# Machine-learning estimates for possibly hypothetical materials (not calculations)

an ML model of the study of a defect (r2SCAN+rVV10, against HSE06's band edges) run on cubic AlP [F-43m], H interstitial (H_i) (remark: further charges may be stable) finished: ΔE_f of the defect at midgap under optimal growth conditions for its formation = 1.96 eV
ML-r2SCAN with HSE06 band edges run on Ba2SiO4 [Pnma], La on Ba's site, in the growth that favours it most (remark: further charges may be stable) finished: defect formation energy E^f for a mid-gap Fermi level = -0.91 eV
an ML model of the study of a defect (r2SCAN, against HSE06's band edges) run on Cu2ZnGeS4 [I-42m], Ta on Cu's site (remark: further charges may be stable) finished: ΔE_f of the defect at midgap under optimal growth conditions for its formation = 4.00 eV
an ML model of the study of a defect (r2SCAN+rVV10, against HSE06's band edges) run on triclinic ReTe2 [P-1], Cl interstitial (Cl_i) (remark: further charges may be stable) finished: ΔE_f of the defect at midgap under optimal growth conditions for its formation = 2.34 eV
ML-r2SCAN+rVV10 with HSE06 band edges run on monoclinic Ag2Sc2SnS6 [C2/m], S self-interstitial (S_i), Δμ at the growth limit of lowest defect ΔH_f (remark: further charges may be stable) finished: defect formation energy E^f for a mid-gap Fermi level = 1.08 eV
ML-r2SCAN+rVV10 with HSE06 band edges run on orthorhombic Li2AgNbS4 [Fddd], S self-interstitial (S_i), Δμ at the growth limit of lowest defect ΔH_f (remark: further charges may be stable) finished: defect formation energy E^f for a mid-gap Fermi level = 0.89 eV
an ML model of the study of a defect (r2SCAN, against HSE06's band edges) run on Ga7AlO12 [P-1], interstitial Ag (remark: further charges may be stable) finished: ΔE_f of the defect at midgap under optimal growth conditions for its formation = 4.06 eV
ML-r2SCAN with HSE06 band edges run on monoclinic RbTaO3 [C2/m], substitutional Ti on the Ta site (Ti_Ta), Δμ at the growth limit of lowest defect ΔH_f (remark: further charges may be stable) finished: defect formation energy E^f for a mid-gap Fermi level = 0.21 eV
an ML model of the study of a defect (r2SCAN, against HSE06's band edges) run on Ba3In3Ge2TaO14 [P3], interstitial H (remark: further charges may be stable) finished: ΔE_f of the defect at midgap under optimal growth conditions for its formation = -0.02 eV
ML-r2SCAN with HSE06 band edges run on orthorhombic Cu2MgSiSe2S2 [Fmm2], H interstitial (H_i), Δμ at the growth limit of lowest defect ΔH_f (remark: further charges may be stable) finished: defect formation energy E^f for a mid-gap Fermi level = 1.81 eV
ML-r2SCAN+rVV10 with HSE06 band edges run on orthorhombic ordered InAs0.25P0.75 [Amm2], substitutional N on the P site (N_P), Δμ at the growth limit of lowest defect ΔH_f (remark: further charges may be stable) finished: defect formation energy E^f for a mid-gap Fermi level = 1.57 eV
ML-r2SCAN with HSE06 band edges run on trigonal Sr3Ga3SbSi2O14 [P321], substitutional Se on the Sb site (Se_Sb), Δμ at the growth limit of lowest defect ΔH_f (remark: further charges may be stable) finished: defect formation energy E^f for a mid-gap Fermi level = 0.90 eV
an ML model of the study of a defect (r2SCAN, against HSE06's band edges) run on cubic InSb [F-43m], Po interstitial (Po_i) (remark: further charges may be stable) finished: ΔE_f of the defect at midgap under optimal growth conditions for its formation = 2.14 eV
an ML model of the study of a defect (r2SCAN, against HSE06's band edges) run on monoclinic Cu2ZnSiTe2Se2 [C2], substitutional Lu on the Si site (Lu_Si) (remark: further charges may be stable) finished: ΔE_f of the defect at midgap under optimal growth conditions for its formation = 1.66 eV
ML-r2SCAN with HSE06 band edges run on triclinic La3Mo4O16F [P-1], substitutional Cl on the O site (Cl_O), Δμ at the growth limit of lowest defect ΔH_f (remark: further charges may be stable) finished: defect formation energy E^f for a mid-gap Fermi level = 0.70 eV
ML-r2SCAN with HSE06 band edges run on orthorhombic MgZn2O3 [Imm2], H interstitial (H_i), Δμ at the growth limit of lowest defect ΔH_f (remark: further charges may be stable) finished: defect formation energy E^f for a mid-gap Fermi level = 0.64 eV
ML-r2SCAN+rVV10 with HSE06 band edges run on Bi(HPdO3)(PdO3) [Cc], H vacancy, in the growth that favours it most (remark: further charges may be stable) finished: defect formation energy E^f for a mid-gap Fermi level = 1.00 eV
an ML model of the study of a defect (r2SCAN+rVV10, against HSE06's band edges) run on orthorhombic ordered GeSe0.5S0.5 [Pmc21], substitutional F on the S site (F_S) (remark: further charges may be stable) finished: ΔE_f of the defect at midgap under optimal growth conditions for its formation = 1.28 eV
ML-r2SCAN+rVV10 with HSE06 band edges run on PbSn2TeSe2 [Pnma], Sn vacancy, in the growth that favours it most (remark: further charges may be stable) finished: defect formation energy E^f for a mid-gap Fermi level = 0.26 eV
ML-r2SCAN with HSE06 band edges run on Ga7AlP8 [F-43m], Ga vacancy, in the growth that favours it most (remark: further charges may be stable) finished: defect formation energy E^f for a mid-gap Fermi level = 3.03 eV
an ML model of the study of a defect (r2SCAN, against HSE06's band edges) run on tetragonal CdTiO3 [P4mm], substitutional N on the O site (N_O) (remark: further charges may be stable) finished: ΔE_f of the defect at midgap under optimal growth conditions for its formation = 2.69 eV
ML-r2SCAN+rVV10 with HSE06 band edges run on triclinic Sb2S6O21 [P-1], substitutional Te on the Sb site (Te_Sb), Δμ at the growth limit of lowest defect ΔH_f (remark: further charges may be stable) finished: defect formation energy E^f for a mid-gap Fermi level = 0.92 eV
an ML model of the study of a defect (r2SCAN, against HSE06's band edges, with one trapped carrier's self-interaction removed) run on TlCZnTiSe3S [Ama2], N on S's site (remark: further charges may be stable) finished: ΔE_f of the defect at midgap under optimal growth conditions for its formation = 2.15 eV
ML-r2SCAN with HSE06 band edges run on monoclinic BaMo3O10 [P21/c], substitutional Ga on the O site (Ga_O), Δμ at the growth limit of lowest defect ΔH_f (remark: further charges may be stable) finished: defect formation energy E^f for a mid-gap Fermi level = 1.56 eV
ML-r2SCAN+rVV10 with HSE06 band edges run on monoclinic CuCdAlTe3 [Cm], Cd on the Cu site (Cd_Cu), Δμ at the growth limit of lowest defect ΔH_f (remark: further charges may be stable) finished: defect formation energy E^f for a mid-gap Fermi level = 0.64 eV
ML-r2SCAN with HSE06 band edges run on orthorhombic AlGe2VO8 [Cmmm], Ge on the Al site (Ge_Al), Δμ at the growth limit of lowest defect ΔH_f (remark: further charges may be stable) finished: defect formation energy E^f for a mid-gap Fermi level = -0.88 eV
ML-r2SCAN with HSE06 band edges run on rhombohedral B6As [R-3m], substitutional Bi on the As site (Bi_As), Δμ at the growth limit of lowest defect ΔH_f (remark: further charges may be stable) finished: defect formation energy E^f for a mid-gap Fermi level = 1.45 eV
ML-r2SCAN with HSE06 band edges run on Y3AlO6 [Cmc21], F on O's site, in the growth that favours it most (remark: further charges may be stable) finished: defect formation energy E^f for a mid-gap Fermi level = -0.72 eV
ML-r2SCAN+rVV10 with HSE06 band edges run on CaSe [Fm-3m], N on Se's site, in the growth that favours it most (remark: further charges may be stable) finished: defect formation energy E^f for a mid-gap Fermi level = 1.46 eV
ML-r2SCAN with HSE06 band edges run on orthorhombic Ru2Si3, H interstitial (H_i), Δμ at the growth limit of lowest defect ΔH_f (remark: further charges may be stable) finished: defect formation energy E^f for a mid-gap Fermi level = 1.28 eV
ML-r2SCAN with HSE06 band edges run on rhombohedral NaIO3 [R3m], substitutional Te on the I site (Te_I), Δμ at the growth limit of lowest defect ΔH_f (remark: further charges may be stable) finished: defect formation energy E^f for a mid-gap Fermi level = 0.33 eV
ML-r2SCAN with HSE06 band edges run on In3AlP4 [I-42m], P vacancy, in the growth that favours it most (remark: further charges may be stable) finished: defect formation energy E^f for a mid-gap Fermi level = 2.17 eV